Estimated by a model fitted to DFT

[ML-estimated r2SCAN+rVV10] R-3c LaCuO3(01-12) on Pm-3m NdCd(110): work of separation (WoS) = 5.5 J m⁻²
[ML-estimated r2SCAN+rVV10] Hf5Ge3 (10-11)/Nb (110): work of separation (WoS) = 3.7 J m⁻²